formula; symmetry; system; method; remark; result
tetragonal In1 O6 Pt1 Ta1; No. 102; -; ML-DFT-r2SCAN; -; hole effective mass m_h* 3.04 m0
CsBa2Fe3SnO9; Pm; at 300 K; ML-r²SCAN+U; -; lattice thermal conductivity without isotope scattering 2.01 W/m-K
Zn3PtO4F9; P-3m1; -; ML-DFT-r2SCAN; without LO-TO splitting; highest-frequency Γ mode without LO–TO splitting 1354 cm^-1
monoclinic As2 S3; No. 12; sulfur diffusing interstitially, path: the easiest; ML-r²SCAN+rVV10 on a learned potential's paths; -; migration barrier E_m 0.51 eV
AlAs(001)–HfH2 interface; -; -; ML-DFT-r2SCAN; -; interfacial energy 0.97 J m-2
monoclinic Al2 Cr3 O12; No. 4; V_O defect, in the growth limit that most favours this defect; ML-r²SCAN with HSE06 band edges; further charges may be stable; energy of defect formation with the Fermi level at the gap centre 1.51 eV
cubic As3 Ge1 Lu4(221) slab; No. 221; -; ML-DFT-r2SCAN; -; surface energy σ 1.13 J m-2
monoclinic B1 In7 N8; No. 8; In_i defect; ML-r²SCAN with HSE06 band edges; further charges may be stable; (+/0) defect level above the top of the valence band 1.13 eV
tetragonal Be4 Ni7 Pb1(001) slab; No. 99; -; an ML model of the study of adsorption in HSE06+D4 (starting from r²SCAN's structures); -; adsorption energy of nitrogen from HSE06 with the D4 dispersion correction 1.66 eV
orthorhombic BaGeO3(001) deposited on cubic Si(110); -; -; ML-r²SCAN+rVV10 with HSE06 band edges; -; VBO (BaGeO3 − Si) -4.13 eV
orthorhombic CHCuN7; No. 19; -; ML-r²SCAN+rVV10; -; conduction-band effective mass 11.0 m0
amorphous Sb18Se63Sn19; -; -; ML-r²SCAN with HSE06's shift; "a learned potential made the glass; this method failed a lab check"; estimated Tauc-plot optical bandgap 1.07 eV